Machine-learning estimates

Calculations on the (012) facet of KB12N15 [P1, triclinic] with ML-r2SCAN+rVV10 yield a valence band maximum below the vacuum level of 5.01 eV. With ML-r²SCAN, we obtain for the (100) facet of AgSbZnTiS4 [Pna2_1, orthorhombic] a valence band maximum below the vacuum level of 5.39 eV. Calculations on the (101) facet of Ca2Al2SiO7 (C2AS) [P2_1, monoclinic] with ML-r²SCAN yield a valence band maximum below the vacuum level of 6.04 eV. With ML-r²SCAN, we obtain for the (100) surface of NiInMoAuN4 [I-4] a valence band maximum below the vacuum level of 4.96 eV. Calculations on the (110) surface of SiP2O5 [Cmc21] with ML-r²SCAN yield a valence band maximum below the vacuum level of 6.57 eV. With ML-r²SCAN, we obtain for the (101) facet of Sc2Sr2O5 [P4/mmm, tetragonal] a valence band maximum below the vacuum level of 4.70 eV. With ML-r²SCAN, we obtain for the (010) facet of WCoZn4O8 [Cmmm, orthorhombic] a valence band maximum below the vacuum level of 5.20 eV. Calculations on the (001) facet of SnAgSbTe3 [P2_1/m, monoclinic] with ML-r2SCAN+rVV10 yield a valence band maximum below the vacuum level of 4.81 eV.